Learned estimates of DFT results for possibly hypothetical materials.

Ca2AlVO6 (Fm-3m) was studied in ML-r2SCAN, where its estimated V(∂E$_{g}$^dir/∂V) equals -2.06 eV.
CaMnAl$_{2}$O$_{6}$ (#19) was studied in ML-r²SCAN+U, where its estimated V(∂E$_{g}$^dir/∂V) equals -5.10 eV.
SrInO$_{4}$ (#88) was studied in ML-r2SCAN, where its estimated V(∂E$_{g}$^dir/∂V) equals 0.36 eV.
Ca4P2Te (Fd-3m) was studied in ML-r²SCAN+rVV10, where its estimated V(∂E$_{g}$^dir/∂V) equals 0.30 eV.
C$_{14}$H$_{18}$Br$_{4}$GeN$_{2}$ (#12) was studied in ML-r²SCAN+rVV10, where its estimated V(∂E$_{g}$^dir/∂V) equals 0.59 eV.
BaMg$_{2}$Bi$_{3}$As$_{3}$Se$_{3}$ (#2) was studied in ML-r²SCAN+rVV10, where its estimated V(∂E$_{g}$^dir/∂V) equals 1.53 eV.
SrBiMnFeS6 (R3) was studied in ML-r²SCAN+U, where its estimated V(∂E$_{g}$^dir/∂V) equals -0.46 eV.
Sr2HfS4 (I4/mmm) was studied in ML-r²SCAN+rVV10, where its estimated V(∂E$_{g}$^dir/∂V) equals 2.20 eV.